Properties predicted by machine learning for known or invented materials.

[ML-HSE06+D3] AgPtAsS2 (Cmc21): estimated band gap with spin-orbit coupling = 0.60 eV
[ML-r2SCAN] Y3CoNi8 (Pmm2): estimated band gap with spin-orbit coupling = 0.00 eV
[ML-HSE06] C7Li7BrO (No. 4): estimated band gap with spin-orbit coupling = 3.06 eV
[ML-r2SCAN] Rh3Mn (Pm-3m): estimated band gap with spin-orbit coupling = 0.00 eV
[ML-HSE06] SnBiSbS (Pmm2): estimated band gap with spin-orbit coupling = 0.00 eV
[ML-r2SCAN] Bi2CdMnS4Br2 (C2/m): estimated band gap with spin-orbit coupling = 1.23 eV
[ML-r2SCAN] CaSi2O6 (No. 162): estimated band gap with spin-orbit coupling = 3.28 eV
[ML-r2SCAN] Ba2GaCu18Si6Au4 (No. 5): estimated band gap with spin-orbit coupling = 0.00 eV
[ML-r2SCAN] Ba2Pb3Pt2 (No. 12): estimated band gap with spin-orbit coupling = 0.00 eV
[ML-HSE06] Ca6GeW3O17 (No. 4): estimated band gap with spin-orbit coupling = 4.64 eV
[ML-HSE06] C7H3KN2O6 (No. 15): estimated band gap with spin-orbit coupling = 3.30 eV
[ML-r2SCAN+U] CsIrTiO5 (No. 15): estimated band gap with spin-orbit coupling = 0.24 eV
[ML-r2SCAN] VAlPtIn (No. 216): estimated band gap with spin-orbit coupling = 0.00 eV
[ML-HSE06] NH4CdPO4·H2O (No. 62): estimated band gap with spin-orbit coupling = 5.48 eV
[ML-HSE06] C4H12N2O13Ge6 (No. 15): estimated band gap with spin-orbit coupling = 5.67 eV
[ML-HSE06] K3Ge2Nb3O13 (P-62m): estimated band gap with spin-orbit coupling = 4.09 eV
[ML-r2SCAN] SrAg3Sn2 (No. 12): estimated band gap with spin-orbit coupling = 0.00 eV
[ML-r2SCAN] TlBa2BiCu2O7 (No. 123): estimated band gap with spin-orbit coupling = 0.03 eV
[ML-HSE06] Li5WO4N (Cmcm): estimated band gap with spin-orbit coupling = 4.61 eV
[ML-HSE06] Mn5As3 (No. 44): estimated band gap with spin-orbit coupling = 0.25 eV
[ML-HSE06] Pr3OsO7 (No. 63) (remark: 4f levels left out): estimated band gap with spin-orbit coupling = 2.24 eV
[ML-r2SCAN] Ni15CoAl4 (P4/mmm): estimated band gap with spin-orbit coupling = 0.00 eV
[ML-r2SCAN+U] RbCa2Nb3O10 (P4/mmm): estimated band gap with spin-orbit coupling = 2.13 eV
[ML-HSE06] ErVO4 (No. 13) (remark: 4f levels left out): estimated band gap with spin-orbit coupling = 3.70 eV